formula	space group	method	electronic polarisability [Å³ per formula unit]
BaMgCrOsO5	I-4, No. 82	ML-r2SCAN+U and HSE06	16